ML-hybrid DFT (HSE06) gives the (011) surface of Sr2YTaO6 (space group P21/c) (from the bulk band edges) an ionization potential of 5.2 eV.
ML-DFT (r2SCAN) predicts that the (102) surface of Ca2MgPN (space group P4/mmm) (from the bulk band edges) has an ionization potential of 2.3 eV.
ML-hybrid DFT (HSE06) gives the (112̄2) surface of In₂SiF₆ (space group P6₃mc, hexagonal) (from the bulk band edges) an ionization potential of 6.8 eV.
ML-r²SCAN+rVV10 predicts that the (1110) surface of Mg2Zn3Se5 (space group I-4m2) (from the bulk band edges) has an ionization potential of 6.2 eV.
ML-hybrid DFT (HSE06) gives the (110) surface of AgSrBaSb (space group F4̄3m, cubic) (from the bulk band edges) an ionization potential of 2.9 eV.
ML-hybrid DFT (HSE06) predicts that the (331̄) surface of Al₉Mn₅Ti₂Li₉O₂₇ (space group Cc, monoclinic) (from the bulk band edges) has an ionization potential of 4.9 eV.
ML-hybrid DFT (HSE06) gives the (131) surface of Li₃In₂(PO₄)₃ (lithium indium phosphate) (space group C2/c, monoclinic) (from the bulk band edges) an ionization potential of 8.6 eV.
ML-DFT (r2SCAN) predicts that the (110) surface of BaBO₃ (space group Pnma, orthorhombic) (from the bulk band edges) has an ionization potential of 5.2 eV.
ML-DFT (r2SCAN) gives the (010) surface of BiNbO4 (space group Pnc2) (from the bulk band edges) an ionization potential of 6.9 eV.
ML-DFT (r2SCAN) gives the (001) surface of Hg₃CuO₄ (space group C2/c, monoclinic) (from the bulk band edges) an ionization potential of 5.5 eV.
ML-hybrid DFT (HSE06) predicts that the (101̄) surface of BaHI₃O₉ (space group P2₁/c, monoclinic) (from the bulk band edges) has an ionization potential of 7.4 eV.
ML-hybrid DFT (HSE06) predicts that the (112̄0) surface of NiNdTe₂PO₅ (space group R3c, rhombohedral) (from the bulk band edges) (remark: 4f levels left out) has an ionization potential of 6.1 eV.
ML-hybrid DFT (HSE06) gives the (100) surface of GaSbO₄ (gallium antimonate) (space group C2/m, monoclinic) (from the bulk band edges) an ionization potential of 9.6 eV.
ML-DFT (r2SCAN) gives the (100) surface of Sm₃O₇P (space group C2/m, monoclinic) (from the bulk band edges) (remark: 4f levels left out) an ionization potential of 5.5 eV.
ML-hybrid DFT (HSE06) predicts that the (101̄) surface of HfCu₂Ba₂S₅ (space group C2/m, monoclinic) (from the bulk band edges) has an ionization potential of 4.9 eV.
ML-hybrid DFT (HSE06) predicts that the (100) surface of Al₄Sc₂Ba₆O₁₅ (space group Cc, monoclinic) (from the bulk band edges) has an ionization potential of 5.8 eV.
ML-hybrid DFT (HSE06) predicts that the (001) surface of Sn₂Sr₃O₅F₄ (space group I4/mmm, tetragonal) (from the bulk band edges) has an ionization potential of 6.4 eV.
ML-hybrid DFT (HSE06) predicts that the (010) surface of CuSb₆O₁₆Se₂ (space group P1̄, triclinic) (from the bulk band edges) has an ionization potential of 7.2 eV.
ML-r²SCAN+rVV10 gives the (116) surface of Sc₂AgAsSe₂ (space group I4̄m2, tetragonal) (from the bulk band edges) an ionization potential of 4.9 eV.
ML-hybrid DFT (HSE06) predicts that the (311̄) surface of MoSrBa₂O₆ (space group C2/m, monoclinic) (from the bulk band edges) has an ionization potential of 6.4 eV.
ML-hybrid DFT (HSE06) gives the (114) surface of Zn₃Ba₂As₂Se₂ (space group I4/mmm, tetragonal) (from the bulk band edges) an ionization potential of 4.1 eV.
ML-hybrid DFT (HSE06) gives the (11̄0) surface of Sn₄CaSr₇Se₁₆ (space group P1̄, triclinic) (from the bulk band edges) an ionization potential of 5.6 eV.
ML-DFT (r2SCAN) predicts that the (110) surface of Al₂SiO₆H₂ (space group Pna2₁, orthorhombic) (from the bulk band edges) has an ionization potential of 8.0 eV.
ML-r²SCAN+rVV10 predicts that the (211) surface of Mg₂SrSb₂ (space group P4₂/mmc, tetragonal) (from the bulk band edges) has an ionization potential of 4.0 eV.